# Predictions of a model fitted to DFT for real and hypothetical materials (not first-principles results)

ML-r2SCAN+rVV10 run on C4H20Si20Se4 [C2/m, no. 12] finished: cohesive energy = 3.97 eV atom⁻¹
ML-DFT-r2SCAN run on magnesium silicide (Mg8Si) [Fm-3m, no. 225] finished: cohesive energy = 1.99 eV atom⁻¹
ML-DFT-r2SCAN run on GdSc3O6 [C2] finished: cohesive energy = 7.11 eV atom⁻¹
ML-DFT-r2SCAN run on Mg-Ca-Cu compound MgCaCu [P-4m2, no. 115] finished: cohesive energy = 2.62 eV atom⁻¹
ML-r2SCAN+rVV10 run on La8Si3Sn3Te4S4 [R-3m, no. 166] finished: cohesive energy = 5.31 eV atom⁻¹
ML-r2SCAN+rVV10 run on titanium gallium tin sulfide (Ti9GaSnS12) [I4/m, no. 87] finished: cohesive energy = 5.28 eV atom⁻¹
ML-r2SCAN+rVV10 run on lithium thallium protactinium sulfide (LiTl2PaS4) [P-1, no. 2] finished: cohesive energy = 4.46 eV atom⁻¹
ML-DFT-r2SCAN run on Zn2PdPt15O3 [P4/nmm] finished: cohesive energy = 5.07 eV atom⁻¹